Ag3GdI2Br4 (P21/c) was studied in ML-r²SCAN, where its B0 equals 19 GPa. NiSi3P4(102) with a NiS(11-20) overlayer was studied in ML-r²SCAN+rVV10 (remark: this method failed a lab check), where its work per unit area to separate the interface into two free surfaces equals 1.3 J m⁻².